Surrogate-model predictions

estimated DFT-HSE06 run on HfO2 [Pca21], N-on-O substitution adjacent to a Sn-on-Hf substitution finished: pair binding energy (Fermi energy at mid-gap, > 0 is attractive) = 0.34 eV
surrogate DFT-HSE06 run on GaN, W-on-Ga substitution adjacent to a F interstitial defect finished: pair binding energy (W_Ga^{+1} + F_i^{-1} → (W_Ga-F_i)^{0}, > 0 is attractive) = 0.91 eV